BaSn<sub>3</sub>O<sub>6</sub> [C2/m]; ML-r²SCAN+U; predicted least direct gap slope with log volume -0.58 eV
lead (001) in contact with yttrium orthoaluminate (001) (orthorhombic perovskite type); ML-r²SCAN+rVV10; spacing 2.49 Å
TiNb<sub>14</sub>Al<sub>8</sub>Zn<sub>2</sub>Ga<sub>6</sub> [Immm]; ML-r2SCAN; lowest plasma frequency 2.06 eV
Sb<sub>4</sub>CrTi<sub>5</sub>O<sub>18</sub> [Pm]; ML-HSE06; magnetisation 0.022 T
ZnAl<sub>3</sub>AsTe<sub>4</sub> [P1]; ML-r²SCAN+rVV10 and r²SCAN; hole polaron mass 0.53 m_e
SrSeO<sub>4</sub> [Cmcm]; ML-r2SCAN; elastic constant (C44) 19.7 GPa
La<sub>4</sub>Ti<sub>2</sub>SnO<sub>12</sub> [R-3]; ML-r²SCAN shifted to the HSE06 gap; refractive index at long wavelengths 2.14
Ba<sub>4</sub>SrRu<sub>3</sub>O<sub>12</sub> [R-3m]; ML-r2SCAN; largest atomic moment 1.33 μB
U<sub>2</sub>H<sub>2</sub>IBr<sub>3</sub> [P3m1]; ML-r²SCAN+rVV10; distance to the next valence band of its spin 0.004 eV
Mg<sub>8</sub>AgY<sub>2</sub> [C2/m]; ML-r2SCAN; absorption of a small sphere in water (700 to 1350 nm) 3.88 μm²/μm³
Sr2IrLa6 [Amm2]; ML-r2SCAN; colour CIELAB (L*) 81.6
vanadium diboride/germanium (111); ML-r²SCAN with HSE06 band edges (remark: this method failed a lab check); hole barrier 0.02 eV
Sc<sub>6</sub>Ru<sub>5</sub>Pd [Immm]; ML-r2SCAN; highest plasma frequency 6.00 eV
VRh2Nb [P4/mmm]; ML-r2SCAN; log moment slope with log volume 4.32
Sr<sub>2</sub>MgSi<sub>2</sub>O<sub>7</sub> [P-42<sub>1</sub>m]; ML-r2SCAN; largest shear d 2.26 pC/N
SrNiTeO6 [C2]; ML-r²SCAN+U shifted to the HSE06 gap; predicted onset above band gap 0.121 eV
Sc<sub>6</sub>AlGa<sub>4</sub>SbPd<sub>2</sub> [P6<sub>3</sub>/mmc]; ML-r2SCAN; Poisson ratio 0.270
KCd2AcH8 [I-4m2]; ML-r²SCAN+SOC; r2SCAN gap with the coupling 3.32 eV
Ba<sub>2</sub>La<sub>3</sub>Sb<sub>4</sub> [P2<sub>1</sub>/c]; ML-r2SCAN; states at Fermi level with spin-orbit coupling 0.592 per eV per atom
BeSi<sub>3</sub>Hg<sub>2</sub>O<sub>9</sub> [R-3], temp. 300 K; ML-r2SCAN; tunnelling percent of conductivity 17.2
Na<sub>3</sub>ScIr<sub>2</sub>O<sub>6</sub> [C2/m]; ML-r2SCAN; electron density of states mass 4.3 m_e
SrSb<sub>2</sub>O<sub>6</sub> [P6<sub>3</sub>/mcm], (10-10)-oriented surface; ML-r2SCAN; predicted gap at face 2.86 eV
CdNi<sub>4</sub>O<sub>5</sub> [C2/m], (101)-oriented surface, from the bulk band edges; ML-HSE06; electron affinity 2.37 eV
Co3Te2Se4 [C2/m]; ML-r2SCAN; cohesive energy with spin-orbit coupling 3.32 eV/atom